Estimates, from a fitted model

For each compound: ML-estimated band gap [eV]; ML-estimated volume per atom [Å³]
CaLa3.77Nd0.23O15Zr4: 5.17 14.0
Ga$_{13}$Al$_2$Sb$_2$As$_{13}$: 1.28 23
Cs$_3$Rb$_5$B$_4$Mo$_3$O$_{19}$: 3.66 17.5
GaAs$_{0.8}$Sb$_{0.2}$: 0.96 24
SrTi$_{0.98}$Zr$_{0.02}$O$_3$: 3.21 11.9
Ga$_4$ZnSb$_4$S: 0.91 27
SnZr0.38Ti0.62S3: 0.96 22
AlKSi$_2$SO$_9$: 7.88 13.4